# Learned estimates of DFT results for real and hypothetical materials

| Formula | Theory | Remark | Dens. [g cm⁻³] |
|---|---|---|---|
| amorphous Zn33Ga32Sn19In16 oxide | ML-r2SCAN+rVV10 | a learned potential made the glass | 5.97 |
| amorphous Si$_{0.82}$Sr$_{0.15}$Na$_{0.03}$O$_{1.805}$ | ML-r2SCAN+rVV10 | a learned potential made the glass | 2.63 |
| amorphous La$_{0.32}$Al$_{0.31}$Zr$_{0.22}$Hf$_{0.15}$O$_{1.685}$ | ML-r2SCAN+rVV10 | a learned potential made the glass | 5.80 |
| amorphous As20Sb4Se76 | ML-r2SCAN+rVV10 | a learned potential made the glass | 4.43 |
| amorphous B$_{11}$Ti$_{23}$W$_{35}$Zr$_{31}$ | ML-r2SCAN | a learned potential made the glass | 9.92 |
| amorphous Hf44Ni31Mg25 oxide | ML-r2SCAN+rVV10 | a learned potential made the glass | 7.40 |
| amorphous Ca81Ge12Zn7 oxide | ML-r2SCAN+rVV10 | a learned potential made the glass | 3.37 |
| amorphous Sn$_{0.73}$Ga$_{0.15}$W$_{0.12}$O$_{2.045}$ | ML-r2SCAN+rVV10 | a learned potential made the glass | 6.45 |